# Neural-network predictions for possibly hypothetical materials

Compound; Space group; Functional; Electronic part of the relative permittivity (εel)
KCaSb; Pnma; ML-r2SCAN; 5.9
trigonal Zn2OS; P3m1; ML-HSEsol; 4.7